ML-r2SCAN+rVV10 with HSE06 band edges predicts that a cubic C(110)/cubic CsAu(110) junction has a valence offset (film less substrate) of -1.1 eV.

ML-DFT (r2SCAN) gives GaPtSrSi (Cmcm) a plasma frequency of 4.7 eV.

ML-DFT (r2SCAN) predicts that PaYSr2N4 (P1) has an electronic permittivity of 6.8.

ML-r2SCAN with HSE06 band edges predicts that a Rh vacancy (V_{Rh}) in Sn4Rh2BaS6 (Pbca) (remark: further charges may be stable) has a transition level above valence band (0/-1) of 0.8 eV.

ML-DFT (r2SCAN) predicts that ScRb2H9 (0001) (R-3m) has an ionization potential of 4.0 eV.

ML-r2SCAN with HSE06's shift predicts that glassy In54Zn12Te34 (remark: a learned potential made the glass; this method failed a lab check) has an estimated Tauc gap of 0.4 eV.

ML-r2SCAN+rVV10 gives ordered Mg0.2Zn0.8S (P3m1) (remark: without LO-TO splitting) a top optical phonon of 413 cm⁻¹.

ML-HSE06 + SOC gives the MgS/ZnSeTe (Te fraction 0.25) heterojunction on In0.25Al0.75As(001) (remark: this method failed a lab check) an electron barrier from the first layer into the second of -0.5 eV.

ML-r2SCAN+rVV10 predicts that glassy Al0.7Hf0.18Si0.12O0.791N0.573 (remark: a learned potential made the glass) has a formation energy of -2.4 eV/atom.

ML-RPBE gives Sm2Pd3Se2 (001) (C2/m) an adsorption energy of H by RPBE of -0.1 eV.

ML-hybrid DFT (HSE06) predicts that an Al-for-Zn substitution (Al_{Zn}) in ordered Cd0.5Zn0.5Se (Pmn2_1) (remark: further charges may be stable) has a transition level above valence band (+1/0) of 1.8 eV.

ML-DFT (r2SCAN) predicts that Os2SrBC2 (10-12) (P6_3/mmc) has a work function of 3.6 eV.